ML-HSE06 gives Pb on Gd's site in Gd4Si3S12 (space group I-43d) (remark: further charges may be stable) an acceptor ionization energy (−/0) of 0.73 eV. ML-r²SCAN with HSE06 band edges predicts that a vanadium-on-Zr substitution in O4SnZr (space group P-1, no. 2) (remark: further charges may be stable) has an acceptor ionization energy (−/0) of 3.20 eV. ML-r²SCAN with HSE06 band edges predicts that a W-on-As substitution in AsRuV (space group F-43m, no. 216) (remark: further charges may be stable) has an acceptor ionization energy (−/0) of 0.70 eV. ML-DD-RSH-CAM predicts that a Zn-on-Ge substitution in zinc-blende Ge0.5Sn0.5 (remark: further charges may be stable) has an acceptor ionization energy (−/0) of 0.02 eV. ML-r²SCAN with HSE06 band edges gives Cu on Ga's site in GaIn3N4 (space group Cm) (remark: further charges may be stable) an acceptor ionization energy (−/0) of 0.91 eV. ML-DD-RSH-CAM gives H at an interstitial site in AlO4Ta (space group I41md, no. 109) (remark: further charges may be stable) an acceptor ionization energy (−/0) of 5.36 eV. ML-HSE06 gives antisite Pr on the Na sublattice in NaO2Pr (space group P21/c, no. 14) (remark: further charges may be stable; 4f levels left out) an acceptor ionization energy (−/0) of 4.62 eV. ML-HSE06 gives a Na-on-Ca substitution in CaSe (space group Fm-3m, no. 225) (remark: further charges may be stable) an acceptor ionization energy (−/0) of 0.11 eV. ML-r²SCAN+rVV10 with HSE06 band edges gives an Al-on-Sn substitution in S3SnZr (space group Pnma, no. 62) (remark: further charges may be stable) an acceptor ionization energy (−/0) of 1.31 eV. ML-HSE06 gives antisite C on the N sublattice in C4H14N2O6S2Zn (space group C2/c, no. 15) (remark: further charges may be stable) an acceptor ionization energy (−/0) of 3.09 eV. ML-HSE06 gives a K-on-Ba substitution in yavapaiite-type BaO8P2Sn (remark: further charges may be stable) an acceptor ionization energy (−/0) of 0.61 eV. ML-r²SCAN with HSE06 band edges gives a Fr vacancy in F5FrH4 (space group I41/a, no. 88) (remark: further charges may be stable) an acceptor ionization energy (−/0) of 3.26 eV. ML-HSE06 gives an As-on-Se substitution in GePRb3Se7 (space group P-1, no. 2) (remark: further charges may be stable) an acceptor ionization energy (−/0) of 1.29 eV. ML-r²SCAN+rVV10 with HSE06 band edges predicts that antisite P on the Al sublattice in AlP3Sr3 (space group Cmce, no. 64) (remark: further charges may be stable) has an acceptor ionization energy (−/0) of 1.63 eV. ML-HSE06 predicts that a P-on-Se substitution in CuInSe3Zr (space group Cmcm, no. 63) (remark: further charges may be stable) has an acceptor ionization energy (−/0) of 0.00 eV. ML-r²SCAN with HSE06 band edges gives Cl on S's site in Be4Se3S (space group P-43m) (remark: further charges may be stable) an acceptor ionization energy (−/0) of 3.53 eV. ML-r²SCAN with HSE06 band edges gives a W-on-Ta substitution in CoO6Sr2Ta (space group Fm-3m, no. 225) (remark: further charges may be stable) an acceptor ionization energy (−/0) of 3.64 eV. ML-r²SCAN with HSE06 band edges predicts that F vacancy in InF3 (space group Pm-3m) (remark: further charges may be stable) has an acceptor ionization energy (−/0) of 5.32 eV. ML-r²SCAN with HSE06 band edges predicts that interstitial H in Li2W2O7 (space group P-1) (remark: further charges may be stable) has an acceptor ionization energy (−/0) of 4.72 eV. ML-DD-RSH-CAM gives a C-on-O substitution in Ca6K2O15Si4 (space group P2/c, no. 13) (remark: further charges may be stable) an acceptor ionization energy (−/0) of 4.55 eV. ML-HSE06 gives a Co-on-Nb substitution in K3NbSe4 (space group Pnma, no. 62) (remark: further charges may be stable) an acceptor ionization energy (−/0) of 0.93 eV. ML-DD-RSH-CAM gives a Zn-on-Ga substitution in ordered Ga0.5Al0.5Sb (space group R3m, no. 160) (remark: further charges may be stable) an acceptor ionization energy (−/0) of 0.00 eV. ML-r²SCAN with HSE06 band edges gives Li on Ca's site in CaCN2 (space group R-3m) (remark: further charges may be stable) an acceptor ionization energy (−/0) of 0.88 eV. ML-HSE06 predicts that a Zr-on-La substitution in AsLaSeSr (space group R3m, no. 160) (remark: further charges may be stable) has an acceptor ionization energy (−/0) of 1.57 eV.